Surrogate-model predictions

[ML-r2SCAN+rVV10] MgPd(111) with a NdCd(110) overlayer: ideal work of separation = 2.48 J/m2
[ML-r2SCAN+rVV10] Ba2MgWO6(111) with a Co2FeAl(110) overlayer (remark: this method failed a lab check: work of separation): ideal work of separation = 0.77 J/m2
[ML-r2SCAN+rVV10] K(110) on cubic perovskite-structured KMgF3(110) (remark: this method failed a lab check: a work of adhesion's change between two substrates): ideal work of separation = 0.38 J/m2
[ML-r2SCAN+rVV10] TiC(100) with a Pd3S(001) overlayer: ideal work of separation = 2.19 J/m2
[ML-r2SCAN+rVV10] Nd2O2S(0001) with an InGaO3(10-10) overlayer: ideal work of separation = 1.18 J/m2
[ML-r2SCAN+rVV10] PrHg(110) with a Fe2B(211) overlayer: ideal work of separation = 2.73 J/m2
[ML-r2SCAN+rVV10] hexagonal GaN(0001)A with a SrNiF6(10-10) overlayer: ideal work of separation = 1.52 J/m2
[ML-r2SCAN+rVV10] Ba2PCl(0001) with a SrPd5(0001) overlayer (remark: this method failed a lab check: work of separation): ideal work of separation = 0.81 J/m2
[ML-r2SCAN+rVV10] TlF(100) with a monoclinic MoO2(100) overlayer (remark: this method failed a lab check: work of separation): ideal work of separation = 0.52 J/m2
[ML-r2SCAN+rVV10] Fm-3m Co(111) on I41/amd Mo2N(001): ideal work of separation = 3.6 J/m2
[ML-r2SCAN+rVV10] TaIrTe4(001) with a LaH2(110) overlayer: ideal work of separation = 0.97 J/m2
[ML-r2SCAN+rVV10] Ti3SiC2(0001) with a CoGe(001) overlayer: ideal work of separation = 4.24 J/m2
[ML-r2SCAN+rVV10] Na(100) with a LaSb(100) overlayer: ideal work of separation = 0.54 J/m2
[ML-r2SCAN+rVV10] ScNi2(111) with a ScB2(0001) overlayer: ideal work of separation = 5.35 J/m2
[ML-r2SCAN+rVV10] Y(0001) on niobium monoxide-structured NbO(110) (remark: this method has passed no lab check, and failed one on pairs that react): ideal work of separation = 3.29 J/m2
[ML-r2SCAN+rVV10] CoSn(10-10) with a Zr2Ni(211) overlayer: ideal work of separation = 3.74 J/m2
[ML-r2SCAN+rVV10] Ca2Ge(100) with a Fe(110) overlayer (remark: this method failed a lab check: work of separation): ideal work of separation = 1.2 J/m2
[ML-r2SCAN+rVV10] PdS2(001) with a MgAl2O4(100) overlayer: ideal work of separation = 0.51 J/m2
[ML-r2SCAN+rVV10] P2/c ScNbO4(110) on F-43m CdS(110): ideal work of separation = 0.49 J/m2
[ML-r2SCAN+rVV10] BaNb7O9(001) with a CuAl2(110) overlayer: ideal work of separation = 1.22 J/m2
[ML-r2SCAN+rVV10] V2MoO8(010) with a NiMnSb(111) overlayer (remark: this method failed a lab check: work of separation): ideal work of separation = 3.17 J/m2
[ML-r2SCAN+rVV10] Fm-3m K2Pt(111) on P42/mnm TiO2(101): ideal work of separation = 0.58 J/m2
[ML-r2SCAN+rVV10] Pt(111) on fluorite-structured NiSi2(111) (remark: this method has passed no lab check, and failed one on pairs that react): ideal work of separation = 4.11 J/m2
[ML-r2SCAN+rVV10] Cmcm ScGe(001) on I4/mcm CuAl2(110): ideal work of separation = 1.79 J/m2